Surrogate-model predictions

estimated r2SCAN+rVV10 predicts that the Ir₃Si (001)/Pd₃B (001) interface has a separation work of 3.9 J/m². estimated r2SCAN+rVV10 gives the AuZn (111)/BaO (100) interface (remark: this method failed a lab check: work of separation) a separation work of 1.1 J/m². estimated r2SCAN+rVV10 predicts that the YH₂ (110)/TiTe₂ (0001) interface has a separation work of 1.3 J/m². estimated r2SCAN+rVV10 gives the NiSb (101̄0)/ScAl₃ (111) interface a separation work of 1.5 J/m². estimated r2SCAN+rVV10 gives the LaSn₃ (110)/ZnF₂ (110) interface (remark: this method failed a lab check: work of separation) a separation work of 1.3 J/m². estimated r2SCAN+rVV10 gives the InGaSb₂ (112) [zincblende (110)]/MnO₂ (110) interface a separation work of 1.5 J/m². estimated r2SCAN+rVV10 predicts that the Pb (100)/Sr₂ZnN₂ (001) interface (remark: this method failed a lab check: work of separation) has a separation work of 0.7 J/m². estimated r2SCAN+rVV10 predicts that the TmAu (110)/CuGaTe₂ (110) interface (remark: this method failed a lab check: work of separation) has a separation work of 1.6 J/m². estimated r2SCAN+rVV10 predicts that the K₂SO₄ (001)/NaI (100) interface has a separation work of 0.2 J/m². estimated r2SCAN+rVV10 predicts that the ZrB₁₂ (111)/ZnTe (111)B interface (remark: this method failed a lab check: work of separation) has a separation work of 0.9 J/m². estimated r2SCAN+rVV10 gives the W₂C (010)/HfW₂ (110) interface a separation work of 5.8 J/m². estimated r2SCAN+rVV10 predicts that the CoSi₂ (110)/IrGe₄ (101̄1) interface has a separation work of 2.2 J/m². estimated r2SCAN+rVV10 gives the SrV₂O₆ (100)/NdCuS₂ (001) interface a separation work of 0.7 J/m². estimated r2SCAN+rVV10 gives the KNO₃ (112̄0)/Sr₂Si (010) interface a separation work of 0.9 J/m². estimated r2SCAN+rVV10 gives the Au (111)/Cd (0001) interface a separation work of 2 J/m². estimated r2SCAN+rVV10 predicts that the Ag₃AsS₄ (010)/GaSe (0001) (P6₃/mmc) interface has a separation work of 0.3 J/m². estimated r2SCAN+rVV10 gives the PdCoO₂ (0001)/BiOI (001) interface (remark: this method failed a lab check: work of separation) a separation work of 1.4 J/m². estimated r2SCAN+rVV10 gives the WSe₂ (0001)/Ba₂ZnO₃ (001) interface a separation work of 0.4 J/m². estimated r2SCAN+rVV10 gives the LuNiSb (110)/RbLaS₂ (101̄4) interface a separation work of 0.9 J/m². estimated r2SCAN+rVV10 predicts that the NbIr₃ (110)/KBr (100) interface (remark: this method failed a lab check: work of separation) has a separation work of 0.7 J/m². estimated r2SCAN+rVV10 predicts that the Cu₂CdSnS₄ (001)/InGaN₂ (010) [wurtzite (10-10)] interface has a separation work of 1.1 J/m². estimated r2SCAN+rVV10 predicts that the SiO₂ (001) (P4₁2₁2)/In₂S₃ (001) interface has a separation work of 1 J/m². estimated r2SCAN+rVV10 predicts that the ScSe (100)/LaMg₃ (100) interface has a separation work of 1.1 J/m². estimated r2SCAN+rVV10 predicts that Pm-3m HfIr3(111) on R-3m AgScO2(0001) (remark: this method failed a lab check: work of separation) has a separation work of 2.1 J/m². estimated r2SCAN+rVV10 predicts that Pnma PtGe(101) on Fm-3m SrF2(111) (remark: this method failed a lab check: work of separation) has a separation work of 0.4 J/m². estimated r2SCAN+rVV10 gives the ScGe₂ (010)/Al (110) interface a separation work of 2.1 J/m². estimated r2SCAN+rVV10 predicts that the Zr₃Te (110)/CrSb (101̄0) interface has a separation work of 3.1 J/m². estimated r2SCAN+rVV10 gives the ZnP₂ (001)/Rb₂PtCl₆ (100) interface a separation work of 0.3 J/m². estimated r2SCAN+rVV10 gives the HfRu (110)/Ti₃AlC (100) interface a separation work of 3.7 J/m². estimated r2SCAN+rVV10 predicts that the ZrB₂ (101̄1)/t-ZrO₂ (100) interface (remark: this method failed a lab check: work of separation) has a separation work of 1.8 J/m². estimated r2SCAN+rVV10 gives Pnma Pt3Ge2(100) on R-3m PtCoO2(0001) a separation work of 4.6 J/m². estimated r2SCAN+rVV10 predicts that the LaTaO₄ (100)/TlInSe₂ (110) interface has a separation work of 0.8 J/m².